* P42/n Zr3Ge(100) on R-3c LaAlO3(01-12): ML-r²SCAN+rVV10 (remark: this method failed a lab check) separation work 2.26 J/m2
* monoclinic Pt6Si5(001)/cubic TiRe(110) junction: ML-r²SCAN+rVV10 (remark: this method failed a lab check) separation work 4.52 J/m2
* cubic CuAu3(110)/tetragonal CaO2(001) junction: ML-r²SCAN+rVV10 (remark: this method failed a lab check) separation work 1.38 J/m2
* cubic Xe(110)/TaN(10-10) [P-6m2] junction, lattice match 3: ML-r²SCAN+rVV10 (remark: this method failed a lab check) separation work 0.20 J/m2
* monoclinic Bi2In4S9(001)/orthorhombic Zn2SnO4(101) [spinel (111)] junction: ML-r²SCAN+rVV10 (remark: this method failed a lab check) separation work 1.26 J/m2
* trigonal HfSe2(0001)/cubic GaAs(100) junction: ML-r²SCAN+rVV10 (remark: this method failed a lab check) separation work 0.33 J/m2
* Fm-3m NbN(100) on P42/mnm SnO2(100), fit 3: ML-r²SCAN+rVV10 (remark: this method failed a lab check) separation work 2.57 J/m2
* cubic BaTe(100)/hexagonal CaIn2P2(10-10) junction: ML-r²SCAN+rVV10 (remark: this method failed a lab check) separation work 0.46 J/m2
* Fm-3m Ar(100) on P42/mnm GeO2(100): ML-r²SCAN+rVV10 (remark: this method failed a lab check) separation work 0.12 J/m2
* hexagonal Nb2AlC(0001)/tetragonal ZnF2(100) junction: ML-r²SCAN+rVV10 (remark: this method failed a lab check) separation work 2.56 J/m2
* cubic Mg2Ge(110)/cubic Li2S(111) junction: ML-r²SCAN+rVV10 (remark: this method failed a lab check) separation work 0.44 J/m2
* cubic TaRuSb(110)/tetragonal HgI2(001) junction: ML-r²SCAN+rVV10 (remark: this method failed a lab check) separation work 1.14 J/m2
* rhombohedral KNdS2(10-14)/monoclinic MoO2(100) junction, lattice match 2: ML-r²SCAN+rVV10 (remark: this method failed a lab check) separation work 0.84 J/m2
* P2/c ZnWO4(010) on F-43m InP(110): ML-r²SCAN+rVV10 (remark: this method failed a lab check) separation work 0.51 J/m2
* cubic PdGa(100)/hexagonal ZnO(10-10) junction: ML-r²SCAN+rVV10 (remark: this method failed a lab check) separation work 1.48 J/m2
* rhombohedral Cs2O(0001)/trigonal BaMg2Bi2(0001) junction, lattice match 2: ML-r²SCAN+rVV10 (remark: this method failed a lab check) separation work 0.23 J/m2